Neural-network predictions for known or invented materials (not first-principles results)

* barium gallate (BaGa2O4) [Pnma], (1 1 0) surface: ML-RPBE E_ad of H using RPBE 0.33 eV
* ScLa(1 1 0) slab [Pm-3m]: an ML model of the study of adsorption in HSE06+D4 (starting from r²SCAN's structures) energy of adsorption of OH from the D4-corrected HSE06 hybrid functional -2.67 eV